Surrogate-model predictions

ML-predicted r2SCAN+rVV10 run on α-V3S(110) on top of tetragonal ZnF2(100) (remark: this method failed a lab check: work of separation) finished: work of separation per unit area = 1.4 J/m²
ML-predicted r2SCAN+rVV10 run on hexagonal MoC(10-10) on top of face-centered cubic Pt(100) finished: work of separation per unit area = 5.6 J/m²
ML-predicted r2SCAN+rVV10 run on bct In(101) on top of hexagonal PtSn(10-10) finished: work of separation per unit area = 1.5 J/m²
ML-predicted r2SCAN+rVV10 run on TiC(001) with an Ag(111) overlayer (remark: this method has passed no lab check, and failed one on pairs that react) finished: interface separation energy = 1.6 J/m²
ML-predicted r2SCAN+rVV10 run on D0a Cu3Al(001) on top of hexagonal Nb2AlC(0001) finished: work of separation per unit area = 4.2 J/m²
ML-predicted r2SCAN+rVV10 run on I4/mmm TiAl3(001) on Fd-3m Ge(110) (remark: this method failed a lab check: work of separation) finished: work of separation per unit area = 2.7 J/m²
ML-predicted r2SCAN+rVV10 run on hexagonal Hf5Si3(0001) on top of hexagonal La(0001) finished: work of separation per unit area = 2.7 J/m²
ML-predicted r2SCAN+rVV10 run on P-6m2 GaSe(0001) on Fm-3m Cs2TeBr6(111) finished: work of separation per unit area = 0.2 J/m²
ML-predicted r2SCAN+rVV10 run on fcc Cu(111) on top of cubic Ni3Ge(110) finished: work of separation per unit area = 3.7 J/m²
ML-predicted r2SCAN+rVV10 run on orthorhombic BaCl2(100) on top of cubic BaSe(100) finished: work of separation per unit area = 0.5 J/m²
ML-predicted r2SCAN+rVV10 run on rhombohedral Ni3S2(21-31) on top of D019 Ti3Al(10-10) finished: work of separation per unit area = 3.4 J/m²
ML-predicted r2SCAN+rVV10 run on C11b TaNi2(001) on top of hexagonal LaCu2(10-11) finished: work of separation per unit area = 3.2 J/m²